# Values estimated by a neural network for possibly hypothetical materials (not first-principles results)

Calculations on a vanadium-on-Mg antisite in monoclinic magnesium metavanadate (MgV2O6) (space group C2/m) with ML-HSE06 (remark: further charges may be stable) yield a transition level above valence band (+1/0) of 3.04 eV. Calculations on H at an interstitial site in monoclinic Bi10Mo3O24 (space group C2) with ML-DD-RSH-CAM (remark: further charges may be stable) yield a transition level above valence band (+1/0) of 3.26 eV. Calculations on Ru on W's site in La2W2O9 (space group P-1) with ML-DD-RSH-CAM (remark: further charges may be stable) yield a transition level above valence band (+1/0) of 1.63 eV. Calculations on Sn on In's site in InGaP2 (space group I-42d) with ML-HSE06 (remark: further charges may be stable) yield a transition level above valence band (+1/0) of 1.90 eV. Calculations on a Cd vacancy in triclinic PdCd7P16 (space group P1) with ML-HSE06 (remark: further charges may be stable) yield a transition level above valence band (+1/0) of 0.26 eV. Calculations on Ga vacancy in Ba3Ga4O9 (space group P-1) with ML-r²SCAN with HSE06 band edges (remark: further charges may be stable) yield a transition level above valence band (+1/0) of 1.43 eV. With ML-HSE06, we obtain for Bi-site Co in orthorhombic bismuth trioxide (Bi2O3) (space group Pccn) (remark: further charges may be stable) a transition level above valence band (+1/0) of 0.52 eV. Calculations on a vanadium interstitial in monoclinic BaPbV2O7 (space group Cc) with ML-r²SCAN with HSE06 band edges (remark: further charges may be stable) yield a transition level above valence band (+1/0) of 3.11 eV. Calculations on an O interstitial in monoclinic zirconium(IV) molybdate (space group C2/c) with ML-r²SCAN with HSE06 band edges (remark: further charges may be stable) yield a transition level above valence band (+1/0) of 1.78 eV. With ML-HSE06, we obtain for a Li vacancy in monoclinic caesium lithium sulphate (remark: further charges may be stable) a transition level above valence band (+1/0) of 0.29 eV. With ML-HSE06, we obtain for an O vacancy in monoclinic barium yttrium tantalate (Ba2YTaO6) (space group C2) (remark: further charges may be stable) a transition level above valence band (+1/0) of 4.28 eV. Calculations on Zn-site Fe in orthorhombic ZnInAlO4 (space group Cmcm) with ML-r²SCAN with HSE06 band edges (remark: further charges may be stable) yield a transition level above valence band (+1/0) of 2.42 eV. With ML-DD-RSH-CAM, we obtain for O-site Cl in orthorhombic bismuth metasilicate (space group Cmc2_1) (remark: further charges may be stable) a transition level above valence band (+1/0) of 4.75 eV. With ML-DD-RSH-CAM, we obtain for Cl on O's site in Ba3SiO5 (space group I4/mcm) (remark: further charges may be stable) a transition level above valence band (+1/0) of 5.95 eV. With ML-r²SCAN with HSE06 band edges, we obtain for an O interstitial in orthorhombic Y3AuO6 (space group Cmmm) (remark: further charges may be stable) a transition level above valence band (+1/0) of 0.65 eV. Calculations on a Cr-on-Te antisite in tetragonal NdCrOTe (space group P4/nmm) with ML-r²SCAN with HSE06 band edges (remark: further charges may be stable; 4f levels left out) yield a transition level above valence band (+1/0) of 0.48 eV. With ML-r²SCAN with HSE06 band edges, we obtain for F on O's site in ZrOS (space group P213) (remark: further charges may be stable) a transition level above valence band (+1/0) of 3.42 eV. With ML-r²SCAN with HSE06 band edges, we obtain for a Ti vacancy in tetragonal PZT 25/75 (Pb4ZrTi3O12) (space group I4mm) (remark: further charges may be stable) a transition level above valence band (+1/0) of 0.25 eV. Calculations on Mo-site Ca in orthorhombic Zn3Te3Mo2WO18 (space group P2_12_12) with ML-HSE06 (remark: further charges may be stable) yield a transition level above valence band (+1/0) of 1.31 eV. With ML-HSE06, we obtain for Sb-site Te in trigonal calcium metaantimonate (CaSb2O6) (space group P-31m) (remark: further charges may be stable) a transition level above valence band (+1/0) of 3.88 eV. With ML-r²SCAN with HSE06 band edges, we obtain for Ba-site Pm in monoclinic Ba2ZnO3 (space group C2/c) (remark: further charges may be stable; 4f levels left out) a transition level above valence band (+1/0) of 4.10 eV. Calculations on a P interstitial in trigonal Mg4P2O9 (space group P-3c1) with ML-HSE06 (remark: further charges may be stable) yield a transition level above valence band (+1/0) of 4.86 eV. With ML-r²SCAN with HSE06 band edges, we obtain for C on O's site in Hg2P2O7·2H2O (space group P-1) (remark: further charges may be stable) a transition level above valence band (+1/0) of 1.97 eV. Calculations on S-site Br in orthorhombic PtSnS (space group Pca2_1) with ML-HSE06 (remark: further charges may be stable) yield a transition level above valence band (+1/0) of 0.94 eV. With ML-HSE06, we obtain for a Sb-on-Ga antisite in cubic Ga4As3Sb (space group P-43m) (remark: further charges may be stable) a transition level above valence band (+1/0) of 0.68 eV. Calculations on O-site F in tetragonal Zr3TiO8 (space group I-42m) with ML-HSE06 (remark: further charges may be stable) yield a transition level above valence band (+1/0) of 4.20 eV. With ML-HSE06, we obtain for In on Al's site in InAlSi2S6 (space group P1) (remark: further charges may be stable) a transition level above valence band (+1/0) of 0.43 eV. With ML-HSE06, we obtain for a S-on-Si antisite in hexagonal Ho3AgSiS7 (space group P6_3) (remark: further charges may be stable; 4f levels left out) a transition level above valence band (+1/0) of 1.05 eV. With ML-r²SCAN with HSE06 band edges, we obtain for N-site O in monoclinic Na3BN2 (space group P2_1/c) (remark: further charges may be stable) a transition level above valence band (+1/0) of 2.77 eV. With ML-DD-RSH-CAM, we obtain for Cd-site Pm in tetragonal NaCd2InS4 (space group I-42m) (remark: further charges may be stable; 4f levels left out) a transition level above valence band (+1/0) of 3.14 eV. Calculations on an O vacancy in orthorhombic AgMgInO4 (space group Cmcm) with ML-DD-RSH-CAM (remark: further charges may be stable) yield a transition level above valence band (+1/0) of 1.71 eV. Calculations on In-site Sn in rhombohedral indium trifluoride (InF3) (space group R-3c) with ML-r²SCAN with HSE06 band edges (remark: further charges may be stable) yield a transition level above valence band (+1/0) of 5.60 eV.